{"formula": "amorphous As44Sc29Ta25Y2 oxide", "xc": "ML-DFT (r2SCAN)", "remark": "a learned potential made the glass", "formation energy [eV/atom]": -2.69}
{"formula": "a-As₃₉S₁₈Si₆Te₃₇", "xc": "ML-r2SCAN+D3", "remark": "a learned potential made the glass", "formation energy [eV/atom]": 0.00}
{"formula": "amorphous Se76Al19Ta5 oxide", "xc": "ML-DFT (r2SCAN)", "remark": "a learned potential made the glass", "formation energy [eV/atom]": -1.85}
{"formula": "amorphous As42Si11Se47", "xc": "ML-r2SCAN+D3", "remark": "a learned potential made the glass", "formation energy [eV/atom]": -0.10}
{"formula": "a-As₁₉Ge₇Se₅₃Si₈Te₁₃", "xc": "ML-r2SCAN+D3", "remark": "a learned potential made the glass", "formation energy [eV/atom]": -0.11}
{"formula": "a-Al₈As₂₄Ge₃₀Se₃₈", "xc": "ML-r2SCAN+D3", "remark": "a learned potential made the glass", "formation energy [eV/atom]": -0.18}
{"formula": "amorphous Ge22Sb13Te48Si17", "xc": "ML-r2SCAN+D3", "remark": "a learned potential made the glass", "formation energy [eV/atom]": 0.05}
{"formula": "a-SiTaYOxNy (Si:Ta:Y = 51:31:18, O:N = 71:29)", "xc": "ML-DFT (r2SCAN)", "remark": "a learned potential made the glass", "formation energy [eV/atom]": -2.47}
{"formula": "a-SiYAlOxNy (Si:Y:Al = 49:40:11, O:N = 70:30)", "xc": "ML-DFT (r2SCAN)", "remark": "a learned potential made the glass", "formation energy [eV/atom]": -2.71}
{"formula": "a-Al₀.₃₈Si₀.₂₃Y₀.₂₁Ta₀.₁₈O₁.₇₉₅", "xc": "ML-DFT (r2SCAN)", "remark": "a learned potential made the glass", "formation energy [eV/atom]": -3.19}
{"formula": "amorphous Sb8As5Te87", "xc": "ML-r2SCAN+D3", "remark": "a learned potential made the glass", "formation energy [eV/atom]": 0.10}
{"formula": "amorphous Ge29Sb4Te53Se14", "xc": "ML-r2SCAN+D3", "remark": "a learned potential made the glass", "formation energy [eV/atom]": 0.01}
{"formula": "a-Si₀.₇₆Sr₀.₂₄O₁.₇₆", "xc": "ML-DFT (r2SCAN)", "remark": "a learned potential made the glass", "formation energy [eV/atom]": -3.02}
{"formula": "a-Sb₁₇Se₃₇Te₄₆", "xc": "ML-r2SCAN+D3", "remark": "a learned potential made the glass", "formation energy [eV/atom]": 0.01}
{"formula": "a-SiTaTiOxNy (Si:Ta:Ti = 69:20:11, O:N = 65:35)", "xc": "ML-DFT (r2SCAN)", "remark": "a learned potential made the glass", "formation energy [eV/atom]": -2.19}
{"formula": "a-Al₀.₅₂Ta₀.₂₉Si₀.₁₉O₁.₈₈₅", "xc": "ML-DFT (r2SCAN)", "remark": "a learned potential made the glass", "formation energy [eV/atom]": -3.02}
{"formula": "a-As₉Ge₂₄S₈Sb₈Te₅₁", "xc": "ML-r2SCAN+D3", "remark": "a learned potential made the glass", "formation energy [eV/atom]": 0.02}
{"formula": "a-As₂₉Sb₁₅Se₅₆", "xc": "ML-r2SCAN+D3", "remark": "a learned potential made the glass", "formation energy [eV/atom]": -0.07}
{"formula": "a-GeTaOxNy (Ge:Ta = 73:27, O:N = 66:34)", "xc": "ML-DFT (r2SCAN)", "remark": "a learned potential made the glass", "formation energy [eV/atom]": -1.73}
{"formula": "a-Si₀.₇₈Al₀.₁₇Y₀.₀₅O₁.₈₉", "xc": "ML-DFT (r2SCAN)", "remark": "a learned potential made the glass", "formation energy [eV/atom]": -2.98}
{"formula": "a-TiSiSrOxNy (Ti:Si:Sr = 55:34:11, O:N = 85:15)", "xc": "ML-DFT (r2SCAN)", "remark": "a learned potential made the glass", "formation energy [eV/atom]": -2.73}
{"formula": "a-AlSiTiOxNy (Al:Si:Ti = 48:43:9, O:N = 75:25)", "xc": "ML-DFT (r2SCAN)", "remark": "a learned potential made the glass", "formation energy [eV/atom]": -2.50}
{"formula": "a-Ga₁₁S₂₅Sb₃₇Te₂₇", "xc": "ML-r2SCAN+D3", "remark": "a learned potential made the glass", "formation energy [eV/atom]": -0.19}
{"formula": "a-Sb₁₅Se₂₃Si₁₀Te₅₂", "xc": "ML-r2SCAN+D3", "remark": "a learned potential made the glass", "formation energy [eV/atom]": -0.06}
{"formula": "a-As₂₆S₈Te₆₆", "xc": "ML-r2SCAN+D3", "remark": "a learned potential made the glass", "formation energy [eV/atom]": 0.10}
{"formula": "a-AlLaTiOxNy (Al:La:Ti = 80:14:6, O:N = 65:35)", "xc": "ML-DFT (r2SCAN)", "remark": "a learned potential made the glass", "formation energy [eV/atom]": -2.51}
{"formula": "a-Al₀.₆Si₀.₂₈Y₀.₁₂O₁.₆₄", "xc": "ML-DFT (r2SCAN)", "remark": "a learned potential made the glass", "formation energy [eV/atom]": -3.15}
{"formula": "a-Ge₀.₇₆Sc₀.₁₄Ta₀.₁O₁.₉₈", "xc": "ML-DFT (r2SCAN)", "remark": "a learned potential made the glass", "formation energy [eV/atom]": -2.36}
{"formula": "amorphous As24Sb4Te66Se6", "xc": "ML-r2SCAN+D3", "remark": "a learned potential made the glass", "formation energy [eV/atom]": 0.10}
{"formula": "a-Ga₇Sb₃₂Se₆₁", "xc": "ML-r2SCAN+D3", "remark": "a learned potential made the glass", "formation energy [eV/atom]": -0.26}
{"formula": "a-As₂₈S₁₅Se₃₇Si₂₀", "xc": "ML-r2SCAN+D3", "remark": "a learned potential made the glass", "formation energy [eV/atom]": -0.25}
{"formula": "amorphous As63Si37", "xc": "ML-r2SCAN+D3", "remark": "a learned potential made the glass", "formation energy [eV/atom]": -0.21}